crystal, space group, theory, reflectance at the dip minimum [%]
Zn12Si6Ir3Rh2, Pmm2, ML-r²SCAN, 44.5